A fitted model's guesses for real and hypothetical materials (not first-principles results)

Task: estimate the ML-r2SCAN+U result for the (010) face of monoclinic AsFeO3 (Cc).
Answer: E_vac − E_VBM 5.93 eV

Task: estimate the ML-r2SCAN+rVV10 result for the (111) surface of Ra2BiVO6 (C2/m).
Answer: E_vac − E_VBM 5.09 eV

Q: What does ML-DFT-r2SCAN give for the (130) face of tetragonal RbK3H12Si4O16 (I4/m)?
A: The E_vac − E_VBM is 5.65 eV.

Task: estimate the ML-r2SCAN+rVV10 result for the (010) face of monoclinic CuGaTeSe (Cc).
Answer: E_vac − E_VBM 5.08 eV